ML estimates for possibly hypothetical materials.

Task: estimate the ML-r²SCAN+rVV10 result for amorphous Nb₂O₅-La₂O₃-Al₂O₃ (molar ratio 53:33:14) (remark: a learned potential made the glass).
Answer: energy of formation ΔEf -3.24 eV/atom